# Machine-learning estimates (not simulated directly)

When amorphous Si0.54Mg0.37Al0.09O1.58 is calculated with ML-r2SCAN (remark: a learned potential made the glass), the formation energy per atom (ΔEf) is -2.94 eV per atom. We ran ML-r²SCAN+D3 on amorphous Ge24Ga7Se53Te16 (remark: a learned potential made the glass) and found that its formation energy per atom (ΔEf) is -0.18 eV per atom. When amorphous S0.78As0.11Ge0.11 is calculated with ML-r²SCAN+D3 (remark: a learned potential made the glass), the formation energy per atom (ΔEf) is -0.08 eV per atom. We ran ML-r2SCAN on amorphous S81Sc19 oxide (remark: a learned potential made the glass) and found that its formation energy per atom (ΔEf) is -2.34 eV per atom. We ran ML-r2SCAN on amorphous Se67Al21Y12 oxynitride with 24% N (remark: a learned potential made the glass) and found that its formation energy per atom (ΔEf) is -1.77 eV per atom. When amorphous S0.58Sb0.22Ge0.2 is calculated with ML-r²SCAN+D3 (remark: a learned potential made the glass), the formation energy per atom (ΔEf) is -0.21 eV per atom. When amorphous Se0.49Ge0.41Si0.1 is calculated with ML-r²SCAN+D3 (remark: a learned potential made the glass), the formation energy per atom (ΔEf) is -0.14 eV per atom. When amorphous zirconium silicon oxynitride (Zr0.65Si0.35O1.263N0.491) is calculated with ML-r2SCAN (remark: a learned potential made the glass), the formation energy per atom (ΔEf) is -2.59 eV per atom. We ran ML-r²SCAN+D3 on amorphous Se0.66As0.14Si0.12S0.05Ge0.03 (remark: a learned potential made the glass) and found that its formation energy per atom (ΔEf) is -0.16 eV per atom. When amorphous Rh40Sc32Se24Ti4 oxide is calculated with ML-r2SCAN (remark: a learned potential made the glass), the formation energy per atom (ΔEf) is -2.30 eV per atom. When amorphous As78La22 oxynitride with 37% N is calculated with ML-r2SCAN (remark: a learned potential made the glass), the formation energy per atom (ΔEf) is -1.64 eV per atom. We ran ML-r2SCAN on amorphous Al0.71Sc0.22Mg0.07O1.46 (remark: a learned potential made the glass) and found that its formation energy per atom (ΔEf) is -3.23 eV per atom.